None of the values below was calculated or measured; each is a machine-learned estimate of what the named method would yield. Some random noise has been added.

The surrogate HSE06 functional places the binding energy (energy released when two neutral defects form a neutral pair) for the V_Si defect and a single vanadium interstitial in adjacent positions in the SiGe lattice at about 3.4 eV.
The surrogate HSE06 number for the pair binding strength (energy by which the neutral pair lies below its separate neutral constituents) of one Hf atom in an interstitial position in the first coordination shell of the Hf_i defect in germanium is about 1.7 eV.
We consider Mg on a host lattice site and interstitial F on neighbouring sites in Si (Fd-3m) (remark: all defects neutral), for which the surrogate HSE06 pair binding energy is about 2.1 eV.
With exchange and correlation described by surrogate HSE06, the neutral-pair binding energy for one Bi atom in place of a host Si atom and Bi occupying one Si site on neighbouring sites in SiGe, ordered as zinc blende (the real alloy is random) is 0.5 eV.
For reference, the surrogate HSE06 defect binding energy (pair and separate parts all uncharged, positive means bound) for substitutional Pd next to one Cu atom in an interstitial position in Si is about 1.7 eV.
According to surrogate HSE06, the pair binding strength (energy by which the neutral pair lies below its separate neutral constituents) for a complex of an extra Pt atom between lattice sites and substitutional B at nearest-neighbour separation in silicon equals 0.7 eV.
